Estimated by a model fitted to DFT

Task: estimate the ML-predicted r2SCAN+rVV10 result for P63/mmc La(0001) on R-3m Al4C3(0001) (remark: this method failed a lab check: work of separation).
Answer: work of interfacial separation 1.4 J m⁻²

Task: estimate the ML-predicted r2SCAN+rVV10 result for cubic ZrB12(111) grown on trigonal Co2AlSi2(0001).
Answer: work of interfacial separation 3.3 J m⁻²

Task: estimate the ML-predicted r2SCAN+rVV10 result for orthorhombic Ag3Sn(100) grown on cubic LaZn(110).
Answer: work of interfacial separation 1.9 J m⁻²

Task: estimate the ML-predicted r2SCAN+rVV10 result for Cmcm ZrGe2(010) on Cm AlGa3N4(010) [wurtzite (11-20)] (remark: this method failed a lab check: work of separation).
Answer: work of interfacial separation 2.8 J m⁻²

Task: estimate the ML-predicted r2SCAN+rVV10 result for P63mc ZnO(0001)A on P63/mmc Al5C3N(0001).
Answer: work of interfacial separation 2.7 J m⁻²

Task: estimate the ML-predicted r2SCAN+rVV10 result for 4H SiC(0001)B grown on hexagonal AlN(0001)B.
Answer: work of interfacial separation 3.7 J m⁻²

Q: What does ML-predicted r2SCAN+rVV10 give for α-MoGe2(100) grown on rhombohedral CrI3(0001) (remark: this method failed a lab check: work of separation)?
A: The work of interfacial separation is 0.4 J m⁻².

Task: estimate the ML-predicted r2SCAN+rVV10 result for cubic Cs2PtCl6(111) grown on hexagonal MnTe(0001).
Answer: work of interfacial separation 0.2 J m⁻²

Q: What does ML-predicted r2SCAN+rVV10 give for rhombohedral Sr2NI(0001) grown on cubic Lu2Ti2O7(110)?
A: The work of interfacial separation is 0.2 J m⁻².

Q: What does ML-predicted r2SCAN+rVV10 give for cubic ZrRh3(100) grown on fcc Pd(100)?
A: The work of interfacial separation is 5.3 J m⁻².

Q: What does ML-predicted r2SCAN+rVV10 give for cubic CoSi(100) grown on cubic V3Sb(100)?
A: The work of interfacial separation is 3.7 J m⁻².

Q: What does ML-predicted r2SCAN+rVV10 give for WC-type MoP(10-10) grown on hexagonal Ti2GaC(10-10)?
A: The work of interfacial separation is 2.2 J m⁻².